Estimates for ideal, clean interfaces

ML-estimated r2SCAN+rVV10 run on ScGe(001) [Cmcm] grown on YB6(111) [Pm-3m] finished: interface separation energy = 1.8 J/m²
ML-estimated r2SCAN+rVV10 run on Fm-3m NbN(100) on P42/mnm CoGa3(001) finished: interface separation energy = 2.05 J/m²
ML-estimated r2SCAN+rVV10 run on Mo(110) [Im-3m] grown on Nb(100) [Im-3m] finished: interface separation energy = 4.62 J/m²
ML-estimated r2SCAN+rVV10 run on P213 CoSi(111) on I4/mcm CuAl2(110) finished: interface separation energy = 3.54 J/m²
ML-estimated r2SCAN+rVV10 run on Rh(111) [Fm-3m] grown on HfIr3(110) [Pm-3m] finished: interface separation energy = 5.21 J/m²
ML-estimated r2SCAN+rVV10 run on Au(100) [Fm-3m] grown on CaHBr(001) [P4/nmm] (remark: this method failed a lab check: work of separation) finished: interface separation energy = 0.35 J/m²
ML-estimated r2SCAN+rVV10 run on R-3m NaScO2(10-14) on P63/mmc BN(0001) finished: interface separation energy = 0.34 J/m²
ML-estimated r2SCAN+rVV10 run on Ti2O(0001) [P-3m1] grown on CrB(010) [Cmcm] finished: interface separation energy = 5.56 J/m²
ML-estimated r2SCAN+rVV10 run on Fm-3m TbTe(100) on Cmce P(010) (remark: this method failed a lab check: work of separation) finished: interface separation energy = 0.83 J/m²
ML-estimated r2SCAN+rVV10 run on GeTe(100) [Fm-3m] grown on CdSnAs2(100) [I-42d] finished: interface separation energy = 0.51 J/m²
ML-estimated r2SCAN+rVV10 run on I4/mmm In(110) on P-3m1 Tm2O2S(01-11) (remark: this method failed a lab check: work of separation) finished: interface separation energy = 0.77 J/m²
ML-estimated r2SCAN+rVV10 run on P63/mmc Tl(0001) on Im-3m Li(100) finished: interface separation energy = 1.14 J/m²
ML-estimated r2SCAN+rVV10 run on Pm-3m MgAg(110) on P-421m BaSe3(101) (remark: this method failed a lab check: work of separation) finished: interface separation energy = 1.41 J/m²
ML-estimated r2SCAN+rVV10 run on Ni(001) on ilmenite-structured MgTiO3(0001) (remark: this method failed a lab check: a work of adhesion's change between two substrates) finished: work of interfacial separation per unit area = 0.98 J/m²
ML-estimated r2SCAN+rVV10 run on CuPd(110) on monazite-structured LaPO4(001) (remark: this method failed a lab check: a work of adhesion's change between two substrates) finished: work of interfacial separation per unit area = 0.89 J/m²
ML-estimated r2SCAN+rVV10 run on LaOS(110) [Cmce] grown on MgTe(10-10) [P63mc] finished: interface separation energy = 0.74 J/m²
ML-estimated r2SCAN+rVV10 run on TbMg(100) [Pm-3m] grown on LaZn(110) [Pm-3m] finished: interface separation energy = 2.01 J/m²
ML-estimated r2SCAN+rVV10 run on TaTe4(110) [P4/mcc] grown on SnO2(110) [P42/mnm] (remark: this method failed a lab check: work of separation) finished: interface separation energy = 0.43 J/m²
ML-estimated r2SCAN+rVV10 run on ZrW2(100) [Fd-3m] grown on Nb3Pt(110) [Pm-3n] finished: interface separation energy = 4.93 J/m²
ML-estimated r2SCAN+rVV10 run on MgSiAs2(110) [I-42d] grown on MgGeP2(110) [I-42d] finished: interface separation energy = 1.69 J/m²
ML-estimated r2SCAN+rVV10 run on BaPd(010) [Cmcm] grown on Ti3Al(10-10) [P63/mmc] finished: interface separation energy = 1.88 J/m²
ML-estimated r2SCAN+rVV10 run on Fm-3m Ir(110) on Pnnm PtO2(010) (remark: this method failed a lab check: work of separation) finished: interface separation energy = 3.4 J/m²
ML-estimated r2SCAN+rVV10 run on NbIr3(111) [Pm-3m] grown on TiB2(0001) [P6/mmm] finished: interface separation energy = 6.27 J/m²
ML-estimated r2SCAN+rVV10 run on Ir(110) [Fm-3m] grown on SrPd2(111) [Fd-3m] finished: interface separation energy = 3.01 J/m²
ML-estimated r2SCAN+rVV10 run on Ti2O(0001) [P-3m1] grown on AgAlO2(11-20) [P63/mmc] (remark: this method failed a lab check: work of separation) finished: interface separation energy = 4.48 J/m²
ML-estimated r2SCAN+rVV10 run on HfN(100) [Fm-3m] grown on InSb(110) [F-43m] (remark: this method failed a lab check: work of separation) finished: interface separation energy = 1.23 J/m²
ML-estimated r2SCAN+rVV10 run on Hf3Al3C5(0001) [P63/mmc] grown on VB2(10-12) [P6/mmm] finished: interface separation energy = 3.28 J/m²
ML-estimated r2SCAN+rVV10 run on Ni2Ge(001) [Pnma] grown on CdZnTe2(112) [P-4m2] [zincblende (110)] (remark: this method failed a lab check: work of separation) finished: interface separation energy = 1.67 J/m²
ML-estimated r2SCAN+rVV10 run on V(100) [Im-3m] grown on CuFeO2(01-12) [R-3m] (remark: this method failed a lab check: work of separation) finished: interface separation energy = 3.09 J/m²
ML-estimated r2SCAN+rVV10 run on Pb(001) on anti-CdI2-structured Nb2C(01−12) (remark: this method has passed no lab check, and failed one on pairs that react) finished: work of interfacial separation per unit area = 2.15 J/m²
ML-estimated r2SCAN+rVV10 run on Ta2Si(211) [I4/mcm] grown on NiGe(101) [Pnma] finished: interface separation energy = 3.75 J/m²
ML-estimated r2SCAN+rVV10 run on Pm-3m ZrIr3(111) on Fm-3m Ir(111) finished: interface separation energy = 5.81 J/m²